A fitted model's guesses for possibly hypothetical materials:

| crystal | method | remark | ΔE$_f$ [eV per atom] |
|---|---|---|---|
| amorphous In76Al16Ga8 oxide | ML-r2SCAN+rVV10 | a learned potential made the glass | -2.0 |
| amorphous Zr63Hf16Pb15Nb6 oxide | ML-r2SCAN+rVV10 | a learned potential made the glass | -3.4 |
| amorphous Zr$_{63}$Mg$_{10}$Si$_{27}$ alloy (at.%) | ML-r²SCAN | a learned potential made the glass | -0.4 |
| a-(ZnO)$_{0.901}$(Ga$_2$O$_3$)$_{0.099}$ | ML-r2SCAN+rVV10 | a learned potential made the glass | -1.6 |